Machine-learning estimates, not calculations

1. cubic NbC(100) on a tetragonal Nb$_{4}$N$_{5}$(001) substrate: ML-predicted r2SCAN+rVV10 work of separation 3.33 J/m²
2. tetragonal TaAs(001) on a cubic NaF(100) substrate: ML-predicted r2SCAN+rVV10 (remark: this method failed a lab check: work of separation) work of separation 0.49 J/m²